Estimates, from a fitted model

Columns: ML-estimated band gap [eV]; ML-estimated formation enthalpy [eV/atom]
Na0.85Rb0.15CdN 0.94 -0.03
Ni0.51Sr0.49O [P6_3mc] 1.78 -2.11
Ce1 Ga1 O1 S2 1.87 -2.20
Bi1 O6 Rb1 Ti2 3.26 -2.63
O9 Sr3 Ta2 Zn1 4.47 -3.14
Rb2Nb2PdBr6Cl10 1.66 -1.32
CsAl0.98Fe0.02S2O6 4.71 -2.06
Cs1 Ga1 S6 Sn2 2.83 -0.86
Ir0.6365In0.0335S2 1.53 -0.46
rubidium lead trichloride 3.19 -1.63
Hg0.22Mg0.78Te 1.82 -0.82
Cs2 Se8 Si3 Sr1 2.91 -1.14
H2 I3 O11 Ta1 3.61 -0.91
Cu1 S9 Sb6 1.16 -0.29
Al1 Ba2 Mg1 N3 2.22 -1.01
Cu2.06Cd1.02Na0.0342Sb0.5358Sn0.41Se4 1.03 -0.40
RbCd0.3Be3.7As3 1.36 -0.36
Au1 Fe1 O3 1.50 -0.90
Ho1 O7 Rb3 Si2 5.70 -3.00
Sr0.71Ca0.29FeO2 1.82 -2.34
ordered MnTe0.5S0.5 [P6_3mc] 2.45 -0.74
Cl8 W3 2.34 -0.92
Al1 La3 Se6 2.09 -1.99
InBr2.9Cl0.1 3.48 -1.09